C16H30Cl4N4O2U [P-1] by ML-r2SCAN+rVV10 -> m_e* 48 m0